Co₂AlSi₂(112̄0) (P3̄m1) deposited on CuAlO₂(011̄2) (R3̄m) was studied in ML-r²SCAN+rVV10 (remark: this method failed a lab check), where its ideal work of separation (W_sep) equals 1.19 J/m².
Within ML-r²SCAN+rVV10, non-crystalline GaAlGeOx (Ga:Al:Ge = 59:25:16) (remark: a learned potential made the glass) is found to have a mass density ρ_m of 4.64 g/cm³.
Ni₃GeSe₂S₂ in P1 was studied in ML-evGW0, where its predicted E_g equals 0.44 eV.
Within an ML model of a dielectric-dependent hybrid + spin-orbit coupling, a PbZr₀.₂₅Sn₀.₇₅O₃/KSbO₃ heterostructure (substrate: La₀.₅Y₀.₅ScO₃(001)) (remark: this method failed a lab check) is found to have a conduction band offset of KSbO₃ with respect to PbZr₀.₂₅Sn₀.₇₅O₃ of -2.82 eV.
Within ML-r²SCAN with HSE06's shift, non-crystalline ZnSiWOx (Zn:Si:W = 69:18:13) (remark: a learned potential made the glass; this method failed a lab check) is found to have a predicted Tauc gap energy E_T of 3.81 eV.
Zn₈ReB₂Pt₁₃ in P4/mmm was studied in ML-r2SCAN, where its G-modulus equals 74 GPa.
Within ML-r²SCAN+U, the CaAg₂MnV₂O₈ (011̄1) surface in P3̄ is found to have a surface energy per unit area of 0.63 J/m².
the ZrAl₃ (111) surface in Pm3̄m was studied in ML-r2SCAN, where its WF equals 4.38 eV.